- tetragonal AgGaTe2(101) with a cubic Au(111) overlayer, lattice match 2: ML-r²SCAN+rVV10 with HSE06 band edges (remark: this method failed a lab check) n-type Schottky barrier 0.62 eV
- ScRh3 on β-Ga2O3(100): ML-r²SCAN with HSE06 band edges (remark: this method failed a lab check) n-type Schottky barrier 0.23 eV
- amorphous Al45Se43Ta12 oxynitride with 8% N: ML-DFT (r2SCAN) (remark: a learned potential made the glass) predicted Eg (with band tails) 3.05 eV
- Hg2Mo2O7 (P2/c): ML-DFT (r2SCAN) (remark: without LO-TO splitting) ω_max(Γ) 947 cm-1